Neural-network predictions (not calculations).

Task: estimate the ML-r²SCAN+U shifted to the HSE06 gap result for Ga2(PO4)(OH) [Pnnm, no. 58].
Answer: long-wavelength refractive index 1.7

Task: estimate the ML-r2SCAN meta-GGA result for Ca3Pd8Se3 [C2/m, no. 12].
Answer: D(E_F) 0.43 per eV per atom

Task: estimate the ML-r2SCAN meta-GGA result for Y2Ir3AlSi4 [P-4m2].
Answer: minimum principal-axis bare plasma energy ħω_p,min 2.8 eV

Q: What does ML-r2SCAN meta-GGA give for a (110) slab of YGeRuO6 [P4_2nm, no. 102]?
A: The tensile surface stress τ averaged over in-plane directions is 1.1 N/m.

Q: What does ML-r²SCAN+rVV10 give for La3SiP2 [Immm, no. 71]?
A: The imaginary part of the interband dielectric function at 5 eV is 8.1.

Task: estimate the ML-r²SCAN+rVV10 shifted to the HSE06 gap result for FrLi7Y7GaSe9O7 [P2_12_12_1, no. 19].
Answer: index of refraction for c-polarized light (589 nm) 2.3

Q: What does ML-r2SCAN meta-GGA give for Cu16PdGa15Se24S8 [P1]?
A: The magnitude of the spin polarisation P at the Fermi energy is 17 %.

Task: estimate the ML-r²SCAN+rVV10 result for amorphous Ti37Zr33Sc17Al13 oxide (remark: a learned potential made the glass).
Answer: mean cation coordination number 5.9